Estimated by a model fitted to DFT

Q: What does ML-predicted HSE06 give for interstitial Cr next to interstitial H in HfO2 (Pca21)?
A: The binding energy (positive if they attract) (Fermi level at the host's own trapped hole's level) is -0.47 eV.

Q: What does surrogate HSE06 give for the vacancy-Sn pair (V_O–Sn_Ge) in rutile GeO₂ (P4₂/mnm, #136) (remark: shallow levels aren't counted)?
A: The transition level above valence band (+2/0) is 2.17 eV.

Task: estimate the ML-predicted r²SCAN result for Agᵢ diffusion in diamond-cubic Si (neutral).
Answer: migration barrier 0.4 eV

Task: estimate the surrogate r²SCAN result for Crᵢ diffusion in zinc-blende GaAs (+2 charge state).
Answer: migration barrier 0.69 eV

Task: estimate the ML-HSE06 result for Cu on Zn's site next to Zn on O's site in wurtzite ZnO (P63mc).
Answer: binding energy (positive if they attract) (Cu_Zn(0) + Zn_O(+4) → Cu_Zn–Zn_O(+4)) 1.04 eV

Q: What does ML-estimated HSE06 give for interstitial Be next to interstitial Cu in 2H-WSe2 (P63/mmc) (remark: shallow levels aren't counted)?
A: The transition level below conduction band (+3/+2) is 1 eV.

Q: What does ML-r²SCAN give for migration of the Pt_Ni–V_Ni pair in fcc Ni?
A: The migration barrier is 1.42 eV.

Task: estimate the estimated HSE06 result for the Mn-C pair (Mnᵢ–C_Ga) in wurtzite GaN.
Answer: binding energy (positive if they attract) (Fermi level at the valence band's top) 0.34 eV

Task: estimate the ML-predicted r²SCAN result for Ruᵢ diffusion in zinc-blende BAs (neutral).
Answer: migration barrier 1.92 eV

Task: estimate the ML-predicted HSE06 result for B on C's site next to interstitial Cr in C (Fd-3m).
Answer: binding energy (positive if they attract) (B_C(-1) + Cr_i(+1) → B_C–Cr_i(0)) 1.52 eV

Task: estimate the ML-HSE06 result for the Y-As pair (Y_Sn–As_Sn) in alpha-SnO (P4/nmm, #129).
Answer: binding energy (positive if they attract) (Fermi level at the valence band's top) 0.02 eV

Q: What does ML-predicted r²SCAN give for migration of the C_O–V_O pair in bixbyite Sc₂O₃ (neutral)?
A: The migration barrier is 2.05 eV.